Estimates for ideal, clean interfaces

Q: What does ML-predicted r2SCAN+rVV10 give for fcc Co(111) on a CoSn(0001) substrate?
A: The work of separation is 3.86 J/m².

Q: What does ML-predicted r2SCAN+rVV10 give for GdSb(100) on a ScSi(010) substrate?
A: The work of separation is 1.51 J/m².

Q: What does ML-predicted r2SCAN+rVV10 give for PtTe(0001) on a Nb2Se3(10-1) substrate?
A: The work of separation is 0.44 J/m².

Task: estimate the ML-predicted r2SCAN+rVV10 result for TiSi(001) on a NdGa2(0001) substrate.
Answer: work of separation 2.58 J/m²

Task: estimate the ML-predicted r2SCAN+rVV10 result for Pnma SrIn2O4(100) on I-4 BAsO4(100).
Answer: work of separation 0.52 J/m²

Task: estimate the ML-predicted r2SCAN+rVV10 result for NbB2(11-20) on a SrO(100) substrate (remark: this method failed a lab check: work of separation).
Answer: work of separation 1.18 J/m²

Q: What does ML-predicted r2SCAN+rVV10 give for RuAl2(101) on a SrCaSi(001) substrate?
A: The work of separation is 1.77 J/m².

Q: What does ML-predicted r2SCAN+rVV10 give for Cmcm CaAg(001) on Pm-3m TiIr3(100)?
A: The work of separation is 3.16 J/m².

Task: estimate the ML-predicted r2SCAN+rVV10 result for AlTi4N3(0001) on an YI3(0001) substrate (remark: this method failed a lab check: work of separation).
Answer: work of separation 0.74 J/m²

Task: estimate the ML-predicted r2SCAN+rVV10 result for MgPd(100) on a CoF2(110) substrate (remark: this method failed a lab check: work of separation).
Answer: work of separation 1.63 J/m²

Q: What does ML-predicted r2SCAN+rVV10 give for P63/mmc Zr(10-11) on Pnma NiGe(001)?
A: The work of separation is 4.4 J/m².

Q: What does ML-predicted r2SCAN+rVV10 give for Sb(0001) on a LaB6(111) substrate?
A: The work of separation is 0.62 J/m².